Ca₂GaTaO₆ (I4/m, no. 87), holmium-for-calcium substitution, defect formation energy minimized over growth conditions by ML-r²SCAN with HSE06 band edges (remark: further charges may be stable) → formation energy with Fermi level in mid gap -0.45 eV
YBiO₃ (R3c, no. 161), sulfur-for-oxygen substitution, defect formation energy minimized over growth conditions by ML-r²SCAN with HSE06 band edges (remark: further charges may be stable) → formation energy with Fermi level in mid gap 2.31 eV
Li2Sr2TiS5 (P1), interstitial Ni by an ML model of the study of a defect (r²SCAN, against HSE06's band edges) (remark: further charges may be stable) → defect's formation energy in mid-gap, under the growth that favours it 0.89 eV
BaSnSi₃O₉ (P6̄c2, no. 188), potassium-for-barium substitution, defect formation energy minimized over growth conditions by ML-r²SCAN with HSE06 band edges (remark: further charges may be stable) → formation energy with Fermi level in mid gap 0.16 eV
FeAs2 (Pnnm), O on As's site, in the growth that favours it most by ML-r²SCAN with HSE06 band edges (remark: further charges may be stable) → formation energy with Fermi level in mid gap 2.53 eV
Bi₂Te₂Se (R3̄m, no. 166), manganese-for-bismuth substitution, defect formation energy minimized over growth conditions by ML-r²SCAN+rVV10 with HSE06 band edges (remark: further charges may be stable) → formation energy with Fermi level in mid gap 0.41 eV
CaSn(PO₄)₂ (C2/m, no. 12), nitrogen-for-oxygen substitution, defect formation energy minimized over growth conditions by ML-r²SCAN with HSE06 band edges (remark: further charges may be stable) → formation energy with Fermi level in mid gap 2.57 eV
lanthanum orthoborate (Pnma, no. 62), boron monovacancy, defect formation energy minimized over growth conditions by ML-r²SCAN with HSE06 band edges (remark: further charges may be stable) → formation energy with Fermi level in mid gap 1.36 eV
Sr₂Sn₃O₈ (C2/m, no. 12), oxygen monovacancy, defect formation energy minimized over growth conditions by ML-r²SCAN with HSE06 band edges (remark: further charges may be stable) → formation energy with Fermi level in mid gap 0.61 eV
CuHgInTe₃ (I4̄2d, no. 122), tellurium monovacancy, defect formation energy minimized over growth conditions by ML-r²SCAN with HSE06 band edges (remark: further charges may be stable) → formation energy with Fermi level in mid gap 1.47 eV
Ga7AlP8 (F-43m), Co on Al's site by an ML model of the study of a defect (r²SCAN, against HSE06's band edges) (remark: further charges may be stable) → defect's formation energy in mid-gap, under the growth that favours it 1.09 eV
Li₂In₂TeSe₂S (Cc, no. 9), zinc-for-indium substitution, defect formation energy minimized over growth conditions by ML-r²SCAN+rVV10 with HSE06 band edges (remark: further charges may be stable) → formation energy with Fermi level in mid gap 0.63 eV
ordered ZnTe₀.₅Se₀.₅ (P4̄m2, no. 115), palladium in an interstitial position, defect formation energy minimized over growth conditions by ML-r²SCAN+rVV10 with HSE06 band edges (remark: further charges may be stable) → formation energy with Fermi level in mid gap 1.56 eV
InTaO4 (P21/c), Ti on Ta's site, in the growth that favours it most by ML-r²SCAN with HSE06 band edges (remark: further charges may be stable) → formation energy with Fermi level in mid gap 0.60 eV
NaLiCe2S4 (Imma), C on Ce's site, in the growth that favours it most by ML-r²SCAN with HSE06 band edges (remark: further charges may be stable) → formation energy with Fermi level in mid gap 3.18 eV
bowieite (rhodium sesquisulfide), antisite rhodium on the sulfur sublattice by an ML model of the study of a defect (r²SCAN+rVV10, against HSE06's band edges) (remark: further charges may be stable) → defect's formation energy in mid-gap, under the growth that favours it 2.39 eV
BaSF (C2/m, no. 12), chlorine-for-fluorine substitution, defect formation energy minimized over growth conditions by ML-r²SCAN with HSE06 band edges (remark: further charges may be stable) → formation energy with Fermi level in mid gap 1.28 eV
LiHo₃Ge₂S₈F₂ (C2/c, no. 15), calcium-for-lithium substitution, defect formation energy minimized over growth conditions by ML-r²SCAN with HSE06 band edges (remark: further charges may be stable) → formation energy with Fermi level in mid gap 0.57 eV
Y₆MnSn₂S₁₄ (Imm2, no. 44), antisite tin on the yttrium sublattice, defect formation energy minimized over growth conditions by ML-r²SCAN with HSE06 band edges (remark: further charges may be stable) → formation energy with Fermi level in mid gap 0.67 eV
As2Te3 (R-3m), interstitial As, in the growth that favours it most by ML-r²SCAN+rVV10 with HSE06 band edges (remark: further charges may be stable) → formation energy with Fermi level in mid gap 1.32 eV
Ra₂Ga₆O₁₁ (Pnnm, no. 58), bromine-for-oxygen substitution, defect formation energy minimized over growth conditions by ML-r²SCAN with HSE06 band edges (remark: further charges may be stable) → formation energy with Fermi level in mid gap 1.16 eV
K₂AgSb (Cmcm, no. 63), tin-for-antimony substitution, defect formation energy minimized over growth conditions by ML-r²SCAN+rVV10 with HSE06 band edges (remark: further charges may be stable) → formation energy with Fermi level in mid gap 0.65 eV
AgAu2Co2InO6 (C2/m), Ag vacancy by an ML model of the study of a defect (r²SCAN, against HSE06's band edges) (remark: further charges may be stable) → defect's formation energy in mid-gap, under the growth that favours it 0.37 eV
alpha-bismuth orthotantalate, sulfur in an interstitial position by an ML model of the study of a defect (r²SCAN, against HSE06's band edges) (remark: further charges may be stable) → defect's formation energy in mid-gap, under the growth that favours it 2.58 eV
SbOF (Pnma), Nb on F's site, in the growth that favours it most by ML-r²SCAN+rVV10 with HSE06 band edges (remark: further charges may be stable) → formation energy with Fermi level in mid gap 4.44 eV
Sr₂SnS₄ (Ama2, no. 40), antimony-for-tin substitution, defect formation energy minimized over growth conditions by ML-r²SCAN+rVV10 with HSE06 band edges (remark: further charges may be stable) → formation energy with Fermi level in mid gap 0.67 eV
Ga2CS (P-4m2), Pm on Ga's site, in the growth that favours it most by ML-r²SCAN with HSE06 band edges (remark: further charges may be stable) → formation energy with Fermi level in mid gap 3.00 eV
palladium(II) sulfide (P4₂/m, no. 84), chlorine-for-sulfur substitution, defect formation energy minimized over growth conditions by ML-r²SCAN with HSE06 band edges (remark: further charges may be stable) → formation energy with Fermi level in mid gap 0.12 eV
KNbMoO₆ (P3, no. 143), antisite molybdenum on the niobium sublattice, defect formation energy minimized over growth conditions by ML-r²SCAN with HSE06 band edges (remark: further charges may be stable) → formation energy with Fermi level in mid gap -1.28 eV
barium trisulfide (P4̄2₁m, no. 113), nitrogen-for-sulfur substitution, defect formation energy minimized over growth conditions by ML-r²SCAN+rVV10 with HSE06 band edges (remark: further charges may be stable) → formation energy with Fermi level in mid gap 2.97 eV
SnSe2 (P-3m1), F on Se's site, in the growth that favours it most by ML-r²SCAN+rVV10 with HSE06 band edges (remark: further charges may be stable) → formation energy with Fermi level in mid gap 0.25 eV
Bi₄Se₃O₃ (Pmc2₁, no. 26), antisite oxygen on the selenium sublattice, defect formation energy minimized over growth conditions by ML-r²SCAN+rVV10 with HSE06 band edges (remark: further charges may be stable) → formation energy with Fermi level in mid gap 0.63 eV